Machine-learning estimates, not calculations

compound & functional & ideal work of separation (W_sep) [J m⁻²] \\
\hline
NdSb(100) (Fm3̄m)/ScPt(110) (Pm3̄m) junction & ML-r2SCAN+rVV10 & 1.48 \\